YZn$_{2}$C$_{2}$ in P4/mbm by ML-r2SCAN → bulk modulus 130 GPa